Estimated by a model fitted to DFT

| Crystal | Theory | Remark | Work of separation [J/m²] |
|---|---|---|---|
| NiAl(110) coating on WSi₂(110) | estimated r²SCAN+rVV10 | this method has passed no lab check, and failed one on pairs that react | 3.4 |
| Ima2 Sr2In2O5(100) on Fm-3m NiO(100) | estimated r²SCAN+rVV10 | - | 1.3 |
| cubic Co₂MnGe(110)/hexagonal Ti(101̄0) | estimated r²SCAN+rVV10 | - | 4.6 |
| Tl(0001) on SrVO3(110) (cubic perovskite structure) | estimated r²SCAN+rVV10 | this method has passed no lab check, and failed one on pairs that react | 0.5 |
| Cmc21 Cs2S3(110) on P-3m1 PtS2(0001) | estimated r²SCAN+rVV10 | - | 0.3 |
| P42/mnm IrO2(110) on Cmc21 Mg2PN3(100) | estimated r²SCAN+rVV10 | this method failed a lab check: work of separation | 1.5 |
| cubic NiAl(110)/rhombohedral RbErO₂(0001) | estimated r²SCAN+rVV10 | this method failed a lab check: work of separation | 0.3 |
| trigonal Co₂AlSi₂(0001)/cubic Si(100) | estimated r²SCAN+rVV10 | this method failed a lab check: work of separation | 2.2 |
| P-6m2 WC(10-10) on R-3m B6P(10-11) | estimated r²SCAN+rVV10 | this method failed a lab check: work of separation | 3.8 |
| cubic Rh(100)/orthorhombic RbO(013) | estimated r²SCAN+rVV10 | this method failed a lab check: work of separation | 0.5 |
| I-4 Ni3P(100) on F-43m NbFeSb(110) | estimated r²SCAN+rVV10 | this method failed a lab check: work of separation | 3.2 |
| tetragonal YSi₂(103)/cubic Rh(100) | estimated r²SCAN+rVV10 | - | 5.2 |
| cubic LaCd(110)/orthorhombic AgCuS(010) | estimated r²SCAN+rVV10 | this method failed a lab check: work of separation | 2 |
| P63/mmc Hf2S(0001) on Fdd2 Y3Ge5(010) | estimated r²SCAN+rVV10 | - | 2.8 |
| TiN(001) coating on WO₂(111) | estimated r²SCAN+rVV10 | this method has passed no lab check, and failed one on pairs that react | 1.7 |
| CoAl(110) coating on IrO₂(101) | estimated r²SCAN+rVV10 | this method has passed no lab check, and failed one on pairs that react | 3.6 |
| trigonal HfTe₂(0001)/tetragonal Ba₂OTe(001) | estimated r²SCAN+rVV10 | this method failed a lab check: work of separation | 0.4 |
| cubic C(100)/monoclinic NdS₂(010) | estimated r²SCAN+rVV10 | - | 1.9 |
| tetragonal NbIr(110)/tetragonal BiOF(001) | estimated r²SCAN+rVV10 | this method failed a lab check: work of separation | 1.2 |
| cubic Li(110)/cubic LiGa(111) | estimated r²SCAN+rVV10 | - | 1.1 |
| hexagonal NbSe₂(0001)/cubic TiRe(110) | estimated r²SCAN+rVV10 | - | 2.7 |
| monoclinic Pd₇Se₂(001)/cubic PbTiO₃(110) | estimated r²SCAN+rVV10 | this method failed a lab check: work of separation | 1.1 |
| trigonal MgAl₂C₂(0001)/rhombohedral RbDyO₂(0001) | estimated r²SCAN+rVV10 | - | 0.2 |
| Zn(0001) coating on diamond-type C(001) | estimated r²SCAN+rVV10 | this method failed its lab check | 1.6 |